Estimates, from a fitted model

It is known that Gd$_{2}$Cr$_{2}$Au$_{3}$ has an ML-estimated average atomic volume of 20 Å³. It is known that Ca$_{5}$MgCu$_{3}$F$_{18}$ has an ML-estimated average atomic volume of 12.8 Å³. It is known that Al2BPrRu2 has an ML-estimated average atomic volume of 16.6 Å³. It is known that Ag$_{2}$PtBr$_{4}$ (Cmce) has an ML-estimated average atomic volume of 27 Å³. It is known that AsIOF$_{8}$ has an ML-estimated average atomic volume of 15.3 Å³. It is known that YCoAs$_{3}$O$_{10}$ has an ML-estimated average atomic volume of 12.9 Å³. It is known that ZnSn(BO$_{3}$)$_{2}$ (R$\bar{3}$) has an ML-estimated average atomic volume of 9.6 Å³. It is known that YbFe$_{2}$O$_{4}$F has an ML-estimated average atomic volume of 11.2 Å³. It is known that Sr2DyMnO6 has an ML-estimated average atomic volume of 13.9 Å³. It is known that MgGa$_{4}$S$_{7}$ has an ML-estimated average atomic volume of 21 Å³. It is known that ZnSi has an ML-estimated average atomic volume of 16.6 Å³. It is known that Na$_{2}$Te$_{3}$Ru$_{3}$O$_{16}$ has an ML-estimated average atomic volume of 12.2 Å³.